These calculated values have been blurred a little, so none is exact

B1 MgO, complex formed by boron incorporated on the magnesium sublattice and titanium incorporated on the magnesium sublattice / approximate HSE (remark: B_Mg–Ti_Mg can rearrange into a lower defect) / pairing energy (energy released on pairing) for ($\mathrm{B_{Mg}}$–$\mathrm{Ti_{Mg}}$)$^{+1}$ formed from $\mathrm{B_{Mg}}^{+1}$ + $\mathrm{Ti_{Mg}}^{0}$: 0.41 eV
β-Ga2O3 (C2/m), Zn on Ga's site next to Zr on Ga's site / approximate HSE / pairing energy (energy released on pairing) for neutral defects: 3.85 eV
C-type Y$_2$O$_3$, complex formed by aluminum incorporated on the yttrium sublattice and an oxygen vacancy / approximate HSE / pairing energy (energy released on pairing) for neutral defects: 0.49 eV
zircon (ZrSiO$_4$), complex formed by aluminum incorporated on the silicon sublattice and fluorine incorporated on the oxygen sublattice / approximate HSE / pairing energy (energy released on pairing) for ($\mathrm{Al_{Si}}$–$\mathrm{F_{O}}$)$^{-1}$ formed from $\mathrm{Al_{Si}}^{-1}$ + $\mathrm{F_{O}}^{0}$: 0.8 eV
2H-WS$_2$ (P6$_3$/mmc), complex formed by nitrogen incorporated on the sulfur sublattice and nitrogen incorporated on the sulfur sublattice / approximate HSE (remark: N_S–N_S(-1) has its parts in two layers) / pairing energy (energy released on pairing) for ($\mathrm{N_{S}}$–$\mathrm{N_{S}}$)$^{-1}$ formed from $\mathrm{N_{S}}^{-1}$ + $\mathrm{N_{S}}^{0}$: -0.4 eV
alpha-SnO (P4/nmm), complex formed by potassium incorporated on the tin sublattice and hydrogen in an interstitial position / approximate HSE / pairing energy (energy released on pairing) for neutral defects: 1.04 eV
diamond cubic Si (Fd-3m), B on Si's site next to N on Si's site / approximate HSE / pairing energy (energy released on pairing) for ($\mathrm{B_{Si}}$–$\mathrm{N_{Si}}$)$^{-1}$ formed from $\mathrm{B_{Si}}^{-1}$ + $\mathrm{N_{Si}}^{0}$: -0.14 eV
α-quartz SiO$_2$ (P3$_2$21), complex formed by sulfur incorporated on the oxygen sublattice and a silicon vacancy / approximate HSE / pairing energy (energy released on pairing) for ($\mathrm{S_{O}}$–$\mathrm{V_{Si}}$)$^{0}$ formed from $\mathrm{S_{O}}^{0}$ + $\mathrm{V_{Si}}^{0}$: 6.97 eV
4H-SiC (P6$_3$mc), complex formed by titanium incorporated on the silicon sublattice and a carbon self-interstitial / approximate HSE / pairing energy (energy released on pairing) for ($\mathrm{Ti_{Si}}$–$\mathrm{C_{i}}$)$^{+2}$ formed from $\mathrm{Ti_{Si}}^{0}$ + $\mathrm{C_{i}}^{+2}$: 1.33 eV
α-Al2O3 (R-3c), Mg on Al's site next to Ti on Al's site / approximate HSE / pairing energy (energy released on pairing) for neutral defects: 4.09 eV
ordered Hf$_{0.5}$Zr$_{0.5}$O$_2$ (Pc), complex formed by tungsten incorporated on the hafnium sublattice and an oxygen vacancy, atomically ordered alloy / approximate HSE / pairing energy (energy released on pairing) for ($\mathrm{W_{Hf}}$–$\mathrm{V_{O}}$)$^{+2}$ formed from $\mathrm{W_{Hf}}^{0}$ + $\mathrm{V_{O}}^{+2}$: 0.51 eV
Si2N2O (Cmc21), Al on Si's site next to Al on Si's site / approximate HSE / pairing energy (energy released on pairing) for ($\mathrm{Al_{Si}}$–$\mathrm{Al_{Si}}$)$^{+1}$ formed from $\mathrm{Al_{Si}}^{0}$ + $\mathrm{Al_{Si}}^{+1}$: 0.35 eV